| Compound | Space group | Theory | Result |
|---|---|---|---|
| InVTi2 | No. 63 | ML-DFT (r2SCAN) | largest local spin moment inside an integration sphere 1.83 μ_B |
| SrAlIrAs2 | I-4m2 | ML-DFT (r2SCAN) | spectral width of the hyperbolic regime 0.000 eV |
| Tm5Si2S3 | No. 12 | ML-DFT (r2SCAN) | density of states at the Fermi level 0.214 per eV per atom |
| Mg2SrBaSb2O | No. 107 | ML-r2SCAN+rVV10 and r2SCAN | electron-polaron binding energy Eb 22 meV |
| Bi4LaRb5S10 | No. 12 | ML-r2SCAN+rVV10 | net spin moment 0.000 μB per atom |
| Sn3Ag3CrSc4Na2S16 | No. 2 | ML-DFT (r2SCAN) | electron-polaron mass m_pol 1.95 m0 |
| Cmcm Hf3AlN(001) on Fm-3m ThSe(100) | - | ML-r2SCAN+rVV10 | shortest interatomic distance across the interface 2.68 Å |
| Pd4Ni7CoPr24 | No. 164 | ML-DFT (r2SCAN) | mass density 6.80 g/cm^3 |